Estimates from a network trained on simulations (not calculations):

We ran ML-r²SCAN on BaO₆W₂ [#12] and found that its cohesive energy Ec is 6.41 eV per atom.

When Zn15Ag7PtAu2 [C2/m] is calculated with ML-r²SCAN, the density of states at the Fermi level with spin-orbit coupling is 0.252 per eV per atom.